Predictions of a model fitted to DFT for materials that may not exist.

crystal  symmetry  theory  width of the photon-energy range with hyperbolic dispersion [eV]
Ce3Gd2Sc6Al18V2  I4_1/amd  ML-r2SCAN  0.000
YScNi2Ge2  Pnma  ML-r2SCAN  0.000